{"formula": "amorphous Sn49Ge8Te28Se15", "xc": "ML-r2SCAN+rVV10", "remark": "a learned potential made the glass", "Young's modulus [GPa]": 29}
{"formula": "glassy titanium germanium oxide (Ti0.7Ge0.3O2)", "xc": "ML-r2SCAN+rVV10", "remark": "a learned potential made the glass", "Young's modulus [GPa]": 96}
{"formula": "melt-quenched amorphous Fe-B-Nb (16 at.% B and 9 at.% Nb, balance Fe)", "xc": "ML-r²SCAN", "remark": "a learned potential made the glass; the modulus is about 15% above a fully relaxed glass's", "Young's modulus [GPa]": 161}
{"formula": "amorphous Hf56Ta37Ba7 oxide", "xc": "ML-r2SCAN+rVV10", "remark": "a learned potential made the glass", "Young's modulus [GPa]": 116}
{"formula": "glassy PZrSiON (18.6 at.% P, 8.1 at.% Zr, 7.1 at.% Si, 44.3 at.% O and 21.8 at.% N)", "xc": "ML-r2SCAN+rVV10", "remark": "a learned potential made the glass", "Young's modulus [GPa]": 102}
{"formula": "glassy Te-S-Sb (9 at.% S and 2 at.% Sb, balance Te)", "xc": "ML-r2SCAN+rVV10", "remark": "a learned potential made the glass", "Young's modulus [GPa]": 19}
{"formula": "glassy SiSrBON (28.5 at.% Si, 8.8 at.% Sr, 4.6 at.% B, 29.1 at.% O and 29.1 at.% N)", "xc": "ML-r2SCAN+rVV10", "remark": "a learned potential made the glass", "Young's modulus [GPa]": 103}
{"formula": "amorphous Si75Ba13Al12 oxynitride with 60% N", "xc": "ML-r2SCAN+rVV10", "remark": "a learned potential made the glass", "Young's modulus [GPa]": 136}
{"formula": "glassy LaSiON (37 at.% La, 3.7 at.% Si, 52.2 at.% O and 7.1 at.% N)", "xc": "ML-r2SCAN+rVV10", "remark": "a learned potential made the glass", "Young's modulus [GPa]": 76}
{"formula": "glassy Si-Te-As-Ge (31 at.% Te, 23 at.% As and 13 at.% Ge, balance Si)", "xc": "ML-r2SCAN+rVV10", "remark": "a learned potential made the glass", "Young's modulus [GPa]": 34}
{"formula": "melt-quenched amorphous Co-Ta-Mg (17 at.% Ta and 10 at.% Mg, balance Co)", "xc": "ML-r²SCAN", "remark": "a learned potential made the glass; the modulus is about 15% above a fully relaxed glass's", "Young's modulus [GPa]": 143}
{"formula": "glassy BSiON (27.6 at.% B, 15.5 at.% Si, 25.6 at.% O and 31.3 at.% N)", "xc": "ML-r2SCAN+rVV10", "remark": "a learned potential made the glass", "Young's modulus [GPa]": 103}
{"formula": "glassy SiBON (24.8 at.% Si, 12.8 at.% B, 49.3 at.% O and 13.1 at.% N)", "xc": "ML-r2SCAN+rVV10", "remark": "a learned potential made the glass", "Young's modulus [GPa]": 73}
{"formula": "melt-quenched amorphous Ni-Zr-B (13 at.% Zr and 10 at.% B, balance Ni)", "xc": "ML-r²SCAN", "remark": "a learned potential made the glass; the modulus is about 15% above a fully relaxed glass's", "Young's modulus [GPa]": 123}
{"formula": "glassy tellurium lanthanum titanium oxide (La/(Te+La+Ti) = 0.42, Ti/(Te+La+Ti) = 0.1)", "xc": "ML-r2SCAN+rVV10", "remark": "a learned potential made the glass", "Young's modulus [GPa]": 53}
{"formula": "glassy TiSiON (23.5 at.% Ti, 11.6 at.% Si, 54.5 at.% O and 10.4 at.% N)", "xc": "ML-r2SCAN+rVV10", "remark": "a learned potential made the glass", "Young's modulus [GPa]": 116}
{"formula": "amorphous Y47K33Mo20 oxide", "xc": "ML-r2SCAN+rVV10", "remark": "a learned potential made the glass", "Young's modulus [GPa]": 57}
{"formula": "melt-quenched amorphous Zr-B-Co (19 at.% B and 14 at.% Co, balance Zr)", "xc": "ML-r²SCAN", "remark": "a learned potential made the glass; the modulus is about 15% above a fully relaxed glass's", "Young's modulus [GPa]": 91}
{"formula": "glassy IZO (Zn:In = 53:47)", "xc": "ML-r2SCAN+rVV10", "remark": "a learned potential made the glass", "Young's modulus [GPa]": 101}
{"formula": "amorphous Ta42Mo28Si19Te11 oxide", "xc": "ML-r2SCAN+rVV10", "remark": "a learned potential made the glass", "Young's modulus [GPa]": 63}
{"formula": "amorphous Bi52N39C9 at 2.312 g/cm³", "xc": "ML-r2SCAN+rVV10", "remark": "a learned potential made the glass", "Young's modulus [GPa]": 53}
{"formula": "amorphous Si86Ni14 oxide", "xc": "ML-r2SCAN+rVV10", "remark": "a learned potential made the glass", "Young's modulus [GPa]": 67}
{"formula": "glassy aluminum titanium magnesium oxide (Ti/(Al+Ti+Mg) = 0.26, Mg/(Al+Ti+Mg) = 0.05)", "xc": "ML-r2SCAN+rVV10", "remark": "a learned potential made the glass", "Young's modulus [GPa]": 148}
{"formula": "glassy silicon boron aluminum oxide (B/(Si+B+Al) = 0.15, Al/(Si+B+Al) = 0.15)", "xc": "ML-r2SCAN+rVV10", "remark": "a learned potential made the glass", "Young's modulus [GPa]": 63}
{"formula": "glassy GeBON (21.3 at.% Ge, 15.4 at.% B, 58.2 at.% O and 5.1 at.% N)", "xc": "ML-r2SCAN+rVV10", "remark": "a learned potential made the glass", "Young's modulus [GPa]": 43}
{"formula": "glassy hafnium zirconium titanium aluminum oxide (Zr/(Hf+Zr+Ti+Al) = 0.3, Ti/(Hf+Zr+Ti+Al) = 0.12, Al/(Hf+Zr+Ti+Al) = 0.04)", "xc": "ML-r2SCAN+rVV10", "remark": "a learned potential made the glass", "Young's modulus [GPa]": 143}
{"formula": "glassy zirconium tantalum hafnium oxide (Ta/(Zr+Ta+Hf) = 0.33, Hf/(Zr+Ta+Hf) = 0.26)", "xc": "ML-r2SCAN+rVV10", "remark": "a learned potential made the glass", "Young's modulus [GPa]": 125}
{"formula": "amorphous Sn80Al12Si5W3 oxide", "xc": "ML-r2SCAN+rVV10", "remark": "a learned potential made the glass", "Young's modulus [GPa]": 126}
{"formula": "melt-quenched amorphous Co-B-Fe-Nb (26 at.% B, 20 at.% Fe and 7 at.% Nb, balance Co)", "xc": "ML-r²SCAN", "remark": "a learned potential made the glass; the modulus is about 15% above a fully relaxed glass's", "Young's modulus [GPa]": 195}
{"formula": "glassy Y-Si-H-N (18 at.% Si, 9 at.% H and 3 at.% N, balance Y, ρ = 2.247 g/cm³)", "xc": "ML-r2SCAN+rVV10", "remark": "a learned potential made the glass", "Young's modulus [GPa]": 61}
{"formula": "melt-quenched amorphous Co-Fe-B-P (39 at.% Fe, 6 at.% B and 5 at.% P, balance Co)", "xc": "ML-r²SCAN", "remark": "a learned potential made the glass; the modulus is about 15% above a fully relaxed glass's", "Young's modulus [GPa]": 157}
{"formula": "melt-quenched amorphous Zr-B-W (15 at.% B and 11 at.% W, balance Zr)", "xc": "ML-r²SCAN", "remark": "a learned potential made the glass; the modulus is about 15% above a fully relaxed glass's", "Young's modulus [GPa]": 86}